crystal & symmetry & method & remark & predicted smallest same-k valence-to-conduction gap with SOC [eV] \\
\hline
RbScBeCdSe$_4$ & P2$_1$/m & ML-r²SCAN+rVV10 & - & 1.8 \\
Rb6NaLi2Lu3As6 & Ibam & ML-DFT-HSE06 & - & 1.8 \\
Ag$_3$TeBr$_7$ & Cm & ML-r²SCAN+rVV10 & - & 1.6 \\
Ba$_2$SiS$_2$Se$_2$ & P2$_1$/m & ML-r²SCAN+rVV10 & - & 3.1 \\
Cs3KHf4Cu4Se12 & C2/m & ML-DFT-HSE06 & - & 1.3 \\
Cs$_3$YGd$_2$Se$_6$ & C2/m & ML-r²SCAN+rVV10 & - & 2.3 \\
Ga$_{12}$TeWO$_{24}$ & R$\bar{3}$ & ML-DFT-r2SCAN & - & 3.0 \\
Zn2Cd3Po5B10O30 & P-421m & ML-DFT-r2SCAN & - & 2.9 \\
CsAlThTe$_4$ & P2$_1$/m & ML-r²SCAN+rVV10 & - & 1.2 \\
Ga$_2$TeSe & P$\bar{6}$m2 & ML-r²SCAN+rVV10 & - & 0.5 \\
AgCl3 & R-3m & ML-DFT-HSE06 & - & 1.9 \\
TaVO$_5$ & Pnma & ML-DFT-HSE06 & - & 3.6 \\
KBiF4 & I41md & ML-DFT-r2SCAN & - & 4.0 \\
Na3Ba3SbAs2 & P-62m & ML-r²SCAN+rVV10 & - & 1.1 \\
Sr$_2$BeSb$_2$ & I$\bar{4}$2d & ML-r²SCAN+rVV10 & - & 0.8 \\
Rb$_8$Sb$_2$Te & Immm & ML-r²SCAN+rVV10 & - & 0.8 \\
SnPCS$_6$ & C2 & ML-DFT-HSE06 & - & 1.6 \\
lithium zinc phosphate & P$\bar{4}$2$_1$m & ML-r²SCAN+rVV10 & - & 4.9 \\
AgSc2TaO6 & R3 & ML-DFT-HSE06 & - & 4.4 \\
Ho$_3$Sb$_3$O$_6$(PO$_4$)$_2$ & P2$_1$/c & ML-DFT-r2SCAN & 4f levels left out & 3.7 \\
Sr2Tl6Ge6O17 & C2/m & ML-r²SCAN+rVV10 & - & 2.7 \\
TaTe$_2$I$_2$ & Fmmm & ML-DFT-HSE06 & - & 1.2 \\
KNpInPbBr8 & Cc & ML-r²SCAN+rVV10 & - & 1.0 \\
Sr2Mg2O2SeS & P3m1 & ML-DFT-HSE06 & - & 3.7 \\
Rb$_4$Li$_2$Mg$_2$SO$_4$F$_8$ & P$\bar{4}$3m & ML-DFT-HSE06 & - & 7.1 \\
K$_2$YbMgSb$_2$ & P$\bar{4}$m2 & ML-r²SCAN+rVV10 & - & 0.1 \\
Zr$_5$P$_2$SeN$_2$O$_{15}$ & P2$_1$/c & ML-DFT-r2SCAN & - & 2.9 \\
NaLi$_2$Ta$_3$O$_9$ & P31m & ML-DFT-r2SCAN & - & 3.7 \\
BeNiAl$_4$O$_8$ & R$\bar{3}$m & ML-GW (G0W0@r²SCAN) & - & 6.1 \\
Y4Ho2IBrO8 & P4/mmm & ML-DFT-r2SCAN & 4f levels left out & 3.2 \\
HfZrNi$_2$Sn$_2$ & Pm & ML-DFT-r2SCAN & - & 0.6 \\
NaVGeO5 & C2/c & ML-DFT-r2SCAN & - & 2.4 \\